These calculated values have been blurred a little, so none is exact.

Method: approximate HSE; property: transition level below conduction band (0/-2); structure: the H<sub>i</sub>-Ca<sub>Al</sub> complex in alpha-aluminum(III) oxide (R-3c); value: about 1.9 eV.
The approximate r2SCAN+rVV10 with HSE06 band edges result for the electron barrier from the lower sheet into the upper of a GaS/WSSe heterobilayer is -0.17 eV.
Question: For the interface between Pt<sub>3</sub>Ta and SiO<sub>2</sub> (remark: a learned potential made the glass), what is the unrelaxed work of separation in approximate r²SCAN? Answer: about 0.35 J/m².
Entry for Sb in place of As at the interface of In0.5Al0.5As on In0.5Ga0.5As(001) (1.44×10¹⁴ per cm²): approximate r²SCAN partition energy (inside In0.5Al0.5As less inside In0.5Ga0.5As) = about 0.1 eV.
At the approximate r2SCAN (VASP, on a learned potential's structure, cutoff ev: 450, grain ang: 13.5, mesh ang: 32, relaxed ang: 9) level, the segregation energy per defect for a Σ5(210) copper grain boundary with carbon segregated to interstitial site 3 in a 2-fold supercell is about -0.76 eV.
